crystal, symmetry, functional, bulk modulus [GPa]
Tb3YN2, P63/mmc, ML-DFT (r2SCAN), 80